Formula  Space group  Theory  T_Debye [K]
CaSr4Si16N24  P1  ML-r²SCAN  747
neodymium aluminum phosphide (NdAl4P)  P6/mmm  ML-r²SCAN  396
Ca-La-Zn-Ga compound Ca10La5Zn12Ga18  P4/m  ML-r²SCAN  322
Sc-La-In compound ScLa2In2  P4/mbm  ML-r²SCAN  226
Tb4Ir7Ge6  Im-3m  ML-r²SCAN  355
Ti-Cd compound Ti2Cd5  Pbam  ML-r²SCAN  265
rhenium platinum silicide (Re2PtSi4)  C2/m  ML-r²SCAN  442
niobium antimonide (Nb2Sb)  C2/m  ML-r²SCAN  344
Ni2TlAlAs2O8  C2/c  ML-r²SCAN  380
niobium platinum sulfide (Nb2Pt3S8)  Pbam  ML-r²SCAN  235
ordered Mg0.5Cd0.5S  Pm  ML-r²SCAN+rVV10  259
Tm2TeSeS  P4/mbm  ML-r²SCAN+rVV10  233
Y4Pd15Sn  P4/mmm  ML-r²SCAN  300
Si2MoS6  P-31m  ML-r²SCAN+U  324
Mn-Co-Ga compound MnCoGa2  P4/mmm  ML-r²SCAN  415
Si6H18SeSCl2  P21/m  ML-r²SCAN+rVV10  228
sodium zinc iridium fluoride (NaZnIrF6)  P-31c  ML-r²SCAN  273
Zr2Cu3Al  P63/mmc  ML-r²SCAN  406
zirconium ruthenium phosphide (Zr6RuP2)  P-62m  ML-r²SCAN  378
BaBeGeO4  Fmmm  ML-r²SCAN  397
manganese chromium sulfide (Mn2CrS6)  C2/m  ML-r²SCAN+rVV10  286
BaSrV8O20  P-1  ML-r²SCAN  412
GaAlPdNiCa  P1  ML-r²SCAN  293
sodium calcium gallium arsenide (Na3Ca3GaAs4)  P6_3mc  ML-r²SCAN  298